# Predictions of a model fitted to DFT (not first-principles results)

- NbPd2Pt9 (Fdd2): ML-r²SCAN enthalpy of formation -0.29 eV atom⁻¹
- Y2PtTe2 (Pnma), (010) face: ML-r2SCAN+rVV10 work function φ 4.12 eV